Surrogate-model predictions

Task: estimate the ML-estimated HSE06 result for Ca on Hf's site next to Na on Hf's site in monoclinic HfO2 (remark: shallow levels aren't counted).
Answer: transition level above valence band (-1/-3) 1.55 eV

Q: What does surrogate HSE06 give for the first-neighbour pair formed by Sr occupying one Al site and one Ba atom in place of a host Al atom in alpha-Al2O3 (space group R-3c) (remark: shallow levels aren't counted)?
A: The charge transition level (+1/0) below the conduction band minimum is 7 eV.

Q: What does surrogate r2SCAN give for the In interstitial with charge +3 in 4H-SiC?
A: The migration energy is 2.24 eV.